C2H6NaO6P in P21/c by ML-DFT-HSE06 → predicted electronic band gap 6.92 eV
amorphous B82Sb11Ti7 oxide by ML-DFT-r2SCAN (remark: a learned potential made the glass) → low-frequency dielectric constant 4.99
Sc2HfO5 in Cmcm by ML-DFT-r2SCAN → electronic part of the relative permittivity at the r²SCAN level 3.86
Mn4SnMo3Se4O24 in P1, #1 by ML-r2SCAN+U → average electron effective mass 7.3 m_e
Ti2VTe6 in C2/m, #12 by ML-r2SCAN+rVV10 → E_form -0.70 eV atom⁻¹
Ta2Mo2C3 in R-3m by ML-DFT-r2SCAN → modulus of rigidity (G) 146 GPa
amorphous Si–Al–Y–O (22.1 at.% Si, 10 at.% Al, 3.6 at.% Y and 64.4 at.% O) by ML-DFT-r2SCAN (remark: a learned potential made the glass) → E_form -3.05 eV atom⁻¹
C10H12La2O16 in P2_1/c, #14 by ML-r2SCAN+rVV10 → predicted electronic band gap 4.39 eV
Y3In2Ga3O12 garnet by ML-DFT-r2SCAN (remark: without LO-TO splitting) → highest optical phonon frequency at Γ 726 cm-1
HfNbN2 in P-3m1, #164 by ML-r2SCAN, quasi-harmonic to first order → average linear CTE at 300 K (r2SCAN) 6.6 ppm/K
GaAs/Al0.75Ga0.25As0.9375Sb0.0625 heterostructure, coherently strained to (110)-oriented InP by ML-HSE06 + spin-orbit coupling (remark: this method failed a lab check) → conduction band discontinuity ΔEc (positive if higher in the second layer) 0.70 eV
Mg8Rh2Ga in C2/m, #12 by ML-DFT-r2SCAN → E_form -0.26 eV atom⁻¹